Please note that all values here are machine-learned estimates of the indicated method's results, not actual calculations or measurements. Some random noise has been added.

The ML-estimated HSE06 functional places the neutral-state binding energy for the 1NN complex of a single As atom replacing N with an interstitial Ti atom in BN (P63/mmc) at 0.46 eV.
Question: For one Ru atom in an interstitial position paired with one N atom in place of a host O atom at nearest-neighbour distance in ZnO (P63mc), what is the binding energy (separated minus paired, all defects neutral) in ML-estimated HSE06? Answer: about 2.64 eV.
Modelling interstitial Cu immediately neighbouring Fe substituting for La in LaAlO3 with ML-estimated HSE06, one finds that the pair dissociation energy (energy needed to split the neutral pair into isolated neutral defects) is about 3.32 eV.
The ML-estimated HSE06 number for the pair binding energy (neutral charge states, negative if unbound) of a pair of adjacent defects in In0.5Ga0.5As, with In and Ga in alternate (001) planes (the real alloy is mostly random) comprising the In monovacancy and W substituting for In is about 0.3 eV.
For the defect-pair binding energy (all species neutral, positive for attraction) of the first-neighbour pair formed by an extra Ni atom between lattice sites and an interstitial Cu atom in α-Al2O3, ML-estimated HSE06 yields 0.86 eV.
The ML-estimated HSE06 functional places the binding energy (neutral pair relative to its separate neutral parts, positive if bound) for the first-neighbour pair formed by P occupying one B site and Si occupying one N site in bulk hexagonal BN at 4.8 eV.
For the binding energy (energy released when two neutral defects form a neutral pair) for Sn on the Te sublattice next to a single Ni atom replacing Te in monolayer MoTe2, the ML-estimated HSE06 value is 0.86 eV.
For the 1NN complex of Cu on the Y sublattice with an empty Y lattice site in bixbyite Y2O3 (remark: all defects neutral), the ML-estimated HSE06 defect-pair binding energy is 0.1 eV.
[ML-estimated HSE06] The pairing energy (isolated neutral defects minus neutral pair, positive if bound) for the Sc interstitial and a single Co interstitial in adjacent positions in the 4H-SiC lattice is 1.2 eV.
